triclinic Y8Mn2Te5N5 in P-1, (11-2)-oriented surface, from the bulk band edges by ML-DFT-r2SCAN => ionisation energy 3.67 eV